Estimated by a model fitted to DFT

{"formula": "baddeleyite-type HfO2", "case": "N atom occupying an O site paired with substitutional Sn on the Hf sublattice", "xc": "ML-HSE06", "binding energy (positive if they attract) (N_O(+3) + Sn_Hf(0) → N_O–Sn_Hf(+3)) [eV]": 0.59}
{"formula": "ZrSiO4", "sg": "I41/amd", "case": "complex of substitutional germanium on the silicon sublattice and interstitial copper", "xc": "ML-predicted HSE06", "binding energy of the complex formed via Ge_Si(0) + Cu_i(+3) → Ge_Si–Cu_i(+3) [eV]": 0.15}
{"formula": "beta-Ga2O3", "sg": "C2/m", "case": "Mo substituting for Ga paired with a H_i interstitial", "xc": "ML-HSE06", "binding energy (positive if they attract) (Fermi level at the host's own trapped hole's level) [eV]": -0.99}
{"formula": "zinc-blende GaAs", "case": "iron at a gallium site beside arsenic on the gallium site", "xc": "estimated HSE06", "energy gain upon As_Ga(0) + Fe_Ga(-1) → As_Ga–Fe_Ga(-1) [eV]": 0.12}
{"formula": "CuAu-I ordered InGaAs2", "sg": "P-4m2", "case": "nearest-neighbour configuration of P at a site normally held by As and a single Sn atom replacing In, an ordered alloy", "xc": "ML-predicted HSE06", "defect-pair binding energy for P_As(0) + Sn_In(+1) → P_As–Sn_In(+1) [eV]": -0.02}
{"formula": "bulk 2H-MoS2", "case": "Mn_i defect in the first coordination shell of Re at a site normally held by Mo", "xc": "ML-HSE06", "binding energy (positive if they attract) (Re_Mo(0) + Mn_i(0) → Re_Mo–Mn_i(0)) [eV]": 0.54}
{"formula": "bixbyite In2O3", "case": "Li_In-Mg_In complex", "xc": "surrogate HSE06", "binding energy (positive if they attract) (between neutral defects) [eV]": 1.18}
{"formula": "rhombohedral LaAlO3", "case": "N interstitial beside a Cr interstitial", "xc": "ML-predicted HSE06", "binding energy (positive if they attract) (Cr_i(+4) + N_i(+2) → Cr_i–N_i(+6)) [eV]": -0.99}